ML estimates:

We ran ML-DFT (r2SCAN) on a neutral B monovacancy in trigonal B22P3S4 (space group P-3m1) (B-rich) and found that its formation energy E_f is 3.64 eV. We ran ML-DFT (r2SCAN) on a neutral Si monovacancy in tetragonal Pd7SbSi2 (space group I4/mmm) (Si-rich) and found that its formation energy E_f is 2.26 eV. When a neutral O vacancy in Ga2TaNb3O12 (space group Cmmm) (O-rich) is calculated with ML-DFT (r2SCAN), the formation energy E_f is 5.16 eV. We ran ML-DFT (r2SCAN) on a neutral Pt monovacancy in orthorhombic Na9Ca3Zn2PdPt6 (space group Pmm2) (Pt-rich) and found that its formation energy E_f is 0.73 eV. When a neutral O monovacancy in orthorhombic SrLuGaSiO6 (space group Imm2) (O-rich) is calculated with ML-DFT (r2SCAN), the formation energy E_f is 4.85 eV. When a neutral Se vacancy in Rb2HgSnSe4 (space group I-42m) (Se-rich) is calculated with ML-r2SCAN+rVV10, the formation energy E_f is 1.67 eV. When a neutral Ag monovacancy in orthorhombic AgSbAs (space group Pnma) (Ag-rich) is calculated with ML-r2SCAN+rVV10, the formation energy E_f is 0.38 eV. We ran ML-DFT (r2SCAN) on a neutral As vacancy in SrSiAs2 (space group I-42d) (As-rich) and found that its formation energy E_f is 2.11 eV. We ran ML-DFT (r2SCAN) on a neutral Pd vacancy in YTi2Pd9 (space group P4/mmm) (Pd-rich) and found that its formation energy E_f is 1.71 eV. We ran ML-DFT (r2SCAN) on a neutral Ba monovacancy in rhombohedral NaTl2Ba(BO3)3 (space group R3) (Ba-rich) and found that its formation energy E_f is 10.39 eV. When a neutral Co monovacancy in tetragonal Li2CoH2 (space group I4/mmm) (Co-rich) is calculated with ML-r2SCAN+rVV10, the formation energy E_f is 0.69 eV. We ran ML-DFT (r2SCAN) on a neutral Li monovacancy in hexagonal LiSr2SiB3O9 (space group P6_3/m) (Li-rich) and found that its formation energy E_f is 5.75 eV. We ran ML-DFT (r2SCAN) on a neutral In monovacancy in rhombohedral Sb3In2Se2 (space group R-3m) (In-rich) and found that its formation energy E_f is 1.11 eV. When a neutral O monovacancy in triclinic Si5As6O25 (space group P1) (O-rich) is calculated with ML-DFT (r2SCAN), the formation energy E_f is 1.73 eV. We ran ML-DFT (r2SCAN) on a neutral Y monovacancy in orthorhombic Y2MoO6 (space group Pca2_1) (Y-rich) and found that its formation energy E_f is 12.69 eV. When a neutral O monovacancy in tetragonal barium titanium oxide (space group P4mm) (O-rich) is calculated with ML-DFT (r2SCAN), the formation energy E_f is 5.30 eV. We ran ML-DFT (r2SCAN) on a neutral Cu monovacancy in hexagonal Y3Ni2CuAl3 (space group P-62m) (Cu-rich) and found that its formation energy E_f is 1.47 eV. We ran ML-DFT (r2SCAN) on a neutral Ir vacancy in Ta2Co5Ir (space group R-3m) (Ir-rich) and found that its formation energy E_f is 2.95 eV. We ran ML-DFT (r2SCAN) on a neutral O monovacancy in orthorhombic NaGdSi2O6 (space group Pmc2_1) (O-rich) and found that its formation energy E_f is 5.83 eV. We ran ML-r2SCAN+rVV10 on a neutral Se vacancy in MgSi2Se5 (space group I-4m2) (Se-rich) and found that its formation energy E_f is 1.74 eV. When a neutral Ir vacancy in Sr3IrO6 (space group R-3) (Ir-rich) is calculated with ML-DFT (r2SCAN), the formation energy E_f is 9.37 eV. When a neutral Sc monovacancy in orthorhombic Zn2ScO2N (space group Cmc2_1) (Sc-rich) is calculated with ML-DFT (r2SCAN), the formation energy E_f is 10.81 eV. We ran ML-hybrid DFT (HSE06) on a neutral O monovacancy in orthorhombic Y2TiO5 (space group Cmcm) (O-rich) and found that its formation energy E_f is 5.98 eV. We ran ML-r2SCAN+rVV10 on a neutral Bi vacancy in BiV4Se5 (space group Immm) (Bi-rich) and found that its formation energy E_f is 0.27 eV. When a neutral Pd monovacancy in trigonal Ca2Pd12Si7 (space group P-3) (Pd-rich) is calculated with ML-DFT (r2SCAN), the formation energy E_f is 1.57 eV. When a neutral Au monovacancy in orthorhombic Mn2Pd7Au3 (space group Fmmm) (Au-rich) is calculated with ML-DFT (r2SCAN), the formation energy E_f is 1.41 eV. When a neutral Ga monovacancy in tetragonal Al6IrGa2 (space group I4/mcm) (Ga-rich) is calculated with ML-DFT (r2SCAN), the formation energy E_f is 0.87 eV. We ran ML-DFT (r2SCAN) on a neutral P monovacancy in orthorhombic Ti5OP4 (space group Immm) (P-rich) and found that its formation energy E_f is 2.74 eV. When a neutral Ta monovacancy in trigonal AgTa2S4 (space group P-3m1) (Ta-rich) is calculated with ML-DFT (r2SCAN), the formation energy E_f is 4.11 eV. We ran ML-DFT (r2SCAN) on a neutral O vacancy in Sr2CoScPO3 (space group P4/nmm) (O-rich) and found that its formation energy E_f is 6.14 eV. We ran ML-r2SCAN+U on a neutral O monovacancy in monoclinic TaCo4W3Se4O28 (space group P2_1) (O-rich) and found that its formation energy E_f is 1.02 eV. We ran ML-DFT (r2SCAN) on a neutral Ru monovacancy in cubic MnRuNiGe (space group F-43m) (Ru-rich) and found that its formation energy E_f is 0.17 eV.